Estimated by a model fitted to DFT

Compound & Theory & Remark & Interfacial work of separation [J/m²] \\
\hline
P63/mmc Re(10-10) on Pbcn Mo2C(111) & estimated r2SCAN+rVV10 & - & 4.73 \\
pentavanadium trisilicide (101) covered by tantalum hemicarbide (0001) & estimated r2SCAN+rVV10 & - & 4.91 \\
nickel antimonide (10$\bar{1}$1) covered by tungsten mononitride (10$\bar{1}$2) & estimated r2SCAN+rVV10 & - & 3.42 \\
film of niobium(110) on corundum-type indium oxide (11$\bar{2}$0) & estimated r2SCAN+rVV10 & this method failed a lab check: a work of adhesion's change between two substrates & 3.6 \\
ditantalum boride (001) covered by YAg(100) & estimated r2SCAN+rVV10 & - & 3.38 \\
terbium monotelluride (100) covered by hexagonal carbon(0001) & estimated r2SCAN+rVV10 & - & 0.17 \\
indium arsenide (100) covered by gold(110) & estimated r2SCAN+rVV10 & this method failed a lab check: work of separation & 1.52 \\
NbIr$_{3}$(100) covered by Pt$_{3}$Si(10$\bar{1}$) & estimated r2SCAN+rVV10 & - & 4.63 \\